Surrogate-model predictions

{"formula": "monoclinic ZrO2", "sg": "P2_1/c, no. 14", "case": "In–F defect pair (In_Zr–F_O)", "xc": "surrogate hybrid DFT (HSE06)", "association energy ((F_O-In_Zr)^{+1} from F_O^{+1} + In_Zr^{0}, positive means attraction) [eV]": 0.23}